ML estimates for real and hypothetical materials (not simulated directly).

At the ML-r²SCAN level, the (0001) surface of Ru6NiGe (space group R-3m) shows a γ_surf of 1.8 J/m2. At the ML-r²SCAN+rVV10 level, YF3(101) with a NbSe2(0001) overlayer (remark: this method failed a lab check) shows a work per unit area to separate the interface into two free surfaces of 0.3 J/m2. At the ML-r²SCAN+rVV10 level, Al(111) on top of Si-terminated La2SiO5(010) (X1 oxyorthosilicate type) (remark: this method failed a lab check) shows a reversible work per unit area to separate the interface into two free surfaces of 0.9 J/m2. According to ML-r²SCAN+rVV10, the titanium tin bismuth antimonide Ti2Sn9Bi2Sb10 (space group Cmc21) has a bulk modulus of 42 GPa. According to ML-r²SCAN, Ge7P62Te31 glass (remark: a learned potential made the glass) has a DC dielectric constant of 21. At the ML-r²SCAN+rVV10 level, the nickel tin selenide NiSn2Se3 (space group P-3m1) shows a predicted E_gap of 0.0 eV. According to ML-r²SCAN, the sodium indium chromium selenide Na3InCr2Se6 (space group C2/m) has a conduction-band effective mass of 1.6 m0. According to ML-r²SCAN+rVV10, CrNb3Te8 (space group I4/mmm) has a formation enthalpy of -0.4 eV per atom. According to ML-r²SCAN with HSE06 band edges, Y(Ba) in barium yttrium oxide Ba4Y2O7 (space group P21/c) (remark: further charges may be stable) has an ε(−/0) − E_v of 4.4 eV. According to ML-r²SCAN with HSE06 band edges, Al(C) in C18H17N3OS (space group P-1) (at the allowed chemical potentials that minimize its formation energy) (remark: further charges may be stable) has a formation energy with the Fermi level at midgap of 4.5 eV. According to ML-r²SCAN, the (22-41) surface of Er5Rh19Sb12 (space group P-62m) has an E_ads of OH (r2SCAN) of -1.3 eV. At the ML-RPBE level, a (211) slab of protactinium hafnium carbide PaHfC2 (space group Fd-3m) shows a H adsorption energy (RPBE) of -0.8 eV. According to ML-r²SCAN+rVV10 with HSE06 band edges, Zn vacancy in Mg3ZnTe4 (space group I-42m) (remark: further charges may be stable) has an ε(−/0) − E_v of 0.9 eV. According to ML-r²SCAN, the (010) surface of Ti3Zn2Sn (space group Cmmm) has a work function φ of 4.2 eV. According to ML-r²SCAN with HSE06 band edges, F(O) in barium carbonate (space group Pnma) (remark: further charges may be stable) has an ε(0/+) − E_v of 3.4 eV. According to ML-r²SCAN, a neutral O vacancy in RaAl12O19 (space group P63/mmc) (O-rich) has a formation energy E_f of 7.0 eV.